Estimates, from a fitted model

# ML-estimated band-gap energy [electron volts]
La0.0015Lu0.9985CrO3 (lanthanum lutetium chromium oxide) | 3.16
Ba2ZnO4 (barium zinc oxide) | 3.04
Li1 Mo2 O8 Rb3 | 4.58
CdGeAs0.2P1.8 (I-42d, tetragonal) | 1.60
Y2MnRuO6 | 0.89
Fe2Sn0.02Si0.98O4 | 3.22
CoBi3.75Tb0.25S7 | 0.73
Cl4 Cs1 Cu1 I3 Zr1 | 1.99
Ba2HoTaO6 (barium holmium tantalum oxide) (P21/c, monoclinic) | 4.44
Gd4 O4 Se3 | 1.81
Al2 As1 S5 Tl1 | 2.50
Ca5Y8Zn4O21 (calcium yttrium zinc oxide) | 4.92
CsPbI1.4Br1.6 | 2.14
Bi2 S4 Yb1 | 0.93
Cl1 Re3 Te4 | 0.94
Na2HfS3 (sodium hafnium sulfide) | 3.09
Cl2 K1 O3 Y1 Zn2 | 5.17
K2HgSe2 (potassium mercury selenide) | 2.38
Ca0.98Sr0.02Ce2S4 (calcium strontium cerium sulfide) (I-43d, cubic) | 2.16
Sr6Zn4Cr2Se13 (strontium zinc chromium selenide) | 1.56
Ba1 Eu2 Ge2 Se1 Te6 (P-421m, tetragonal) | 1.13
SnV4S8 (tin vanadium sulfide) | 0.24
La1.08Ru0.92O2.28N0.66 | 0.31
Ba4Mg6MnSb8 (barium magnesium manganese antimonide) | 0.59